Machine-learning estimates, not calculations

R-3m MoB2(10-14) on Pnma TiB(101) was studied in estimated r²SCAN+rVV10, where its W_sep equals 5.69 J m-2.
Rh(110) [Fm3̄m] on Sc₃InN(100) [Pm3̄m] was studied in estimated r²SCAN+rVV10, where its W_sep equals 4.22 J m-2.